Estimates for ideal, clean interfaces

surrogate r2SCAN+rVV10 run on Nb2C(01−12)/Cr(110) interface (remark: this method has passed no lab check, and failed one on pairs that react) finished: work of separation = 3.64 J/m²
surrogate r2SCAN+rVV10 run on I4/mcm Hf2Ge(101) on Pm-3n Nb3Ge(100) finished: work of separation = 4.11 J/m²
surrogate r2SCAN+rVV10 run on orthorhombic CaAg(010)/orthorhombic Sb2Se3(100) stack (remark: this method failed a lab check: work of separation) finished: work of separation = 1.49 J/m²
surrogate r2SCAN+rVV10 run on monoclinic NbTe2(20-1)/orthorhombic TiSi(110) stack finished: work of separation = 0.94 J/m²
surrogate r2SCAN+rVV10 run on Pm-3m YZn(111) on Pm-3m RuAl(110) finished: work of separation = 3.41 J/m²
surrogate r2SCAN+rVV10 run on α-Al(111)/hexagonal LaGa2(0001) stack finished: work of separation = 2.12 J/m²
surrogate r2SCAN+rVV10 run on C2/m Nb6C5(021) on P63/mmc MnSb(10-11) finished: work of separation = 2.58 J/m²
surrogate r2SCAN+rVV10 run on orthorhombic SrSn(010)/cubic Cu3NbSe4(110) stack (remark: this method failed a lab check: work of separation) finished: work of separation = 1.07 J/m²